According to ML-r²SCAN+U, SrLaTaMoO6 (space group Pc) has a FM stabilisation energy against the most favourable competing order of -46 meV per magnetic atom.